## ScNbO4 in I41/a, interstitial H
ML-r²SCAN with HSE06 band edges results
remark: further charges may be stable
transition level ε(+/0) measured from the VBM: 4.0 eV

## Rh in the Ti matrix (T = 700 K)
ML-r2SCAN meta-GGA results
free energy of solute segregation to grain boundaries: -0.5 eV

## SiGe(110) covered by Sc2Pt
ML-r²SCAN with HSE06 band edges results
remark: this method failed a lab check
electron injection barrier: 0.5 eV

## AgC3N2H6S in P-1, silicon on the nitrogen site
ML-HSE06 hybrid DFT results
remark: further charges may be stable
transition level ε(0/-) measured from the VBM: 2.4 eV

## ordered Cs0.5Rb3.5Br in R-3m
ML-r2SCAN meta-GGA results
resistivity ρ at 300 K: 13 μΩ-cm

## Cr6B in R-3m, Cr and B on each other's sites, charge: 0
ML-r2SCAN meta-GGA results
formation energy of a close antisite pair: 2.5 eV

## glassy Hf0.39W0.25Si0.32H0.04 (density 2.402 g/cm³)
ML-r²SCAN+rVV10 results
remark: a learned potential made the glass
formation energy E_f: -0.1 eV atom⁻¹

## LiCa3RuO6 in C2/c, Li and Ca on each other's sites, charge: 0
ML-r2SCAN meta-GGA results
formation energy of a close antisite pair: 1.4 eV

## SrWON2 in Pca21
ML-r2SCAN meta-GGA results
mh: 1.2 mₑ

## c-BN(001) covered by ZrH
ML-r²SCAN with HSE06 band edges results
remark: this method failed a lab check
electron injection barrier: 3.1 eV

## Pb2Li3NaO6 in C2/m, neutral oxygen-site vacancy, O-rich
ML-r2SCAN meta-GGA results
defect formation enthalpy ΔHf: 2.2 eV

## glassy Ga0.32Ge0.3Se0.38
ML-HSE06 hybrid DFT results
remark: a learned potential made the glass
predicted Eg (without band tails): 2.0 eV

## Ni(001)/Mo-terminated MoB2(0001) (rhombohedral MoB2 type)
ML-r²SCAN+rVV10 results
remark: this method failed a lab check
interfacial work of separation: 5.4 J/m2

## MoCu4O5 in Cm, (111) slab
ML-r2SCAN meta-GGA results
ionization energy: 5.1 eV

## ordered Ba0.5Ca0.5I2 in P2/c
ML-r²SCAN+rVV10 results
mh: 1.9 mₑ

## HfN (hafnium(III) nitride) in C2/m, (310) slab
ML-r²SCAN+rVV10 results
workfunction: 2.2 eV

## Sb2SeS2 in C2/m
ML-r²SCAN and r²SCAN+rVV10 results
static εr: 51

## Pd4CsSi3 in I-4m2, (118) slab
ML-r²SCAN+rVV10 results
workfunction: 3.3 eV

## Ca2Rb2CsCl7 in I4/mmm
ML-r²SCAN+rVV10 results
conduction-band effective mass: 0.5 mₑ

## ZnIr2Mg3La3 in P-62m
ML-r2SCAN meta-GGA results
bulk modulus K: 68 GPa

## amorphous HfMgO3/WS2 monolayer interface
ML-r²SCAN with hybrid band edges results
remark: a learned potential made the glass; this method failed a lab check
electron injection barrier: 2.6 eV

## MgZn3O4 in Cm, Al on Mg's site
ML-r²SCAN with HSE06 band edges results
remark: further charges may be stable
transition level ε(0/-) measured from the VBM: 3.6 eV

## Zn3CaAsP3 in P-1, zinc-site vacancy, in the growth that favours it most
ML-r²SCAN with HSE06 band edges results
remark: further charges may be stable
E_form (EF at midgap): 0.7 eV

## Cr(110)/arsenene monolayer junction
ML-r²SCAN+rVV10 results
unrelaxed work of adhesion: 2.1 J/m2